Estimates, from a fitted model

# ML-estimated C44 [gigapascals]; ML-estimated thermal conductivity [W/(cm K)]; ML-estimated Vickers hardness [GPa]; ML-estimated formation enthalpy per atom [eV/atom]; ML-estimated highest zone-centre phonon frequency [cm⁻¹]
Zn0.74Eu0.18Mg0.08Al1.99O3.9S0.1 | 120, 0.060, 13, -3.14, 824
MgP2 | 28, 0.072, 5.0, -0.53, 480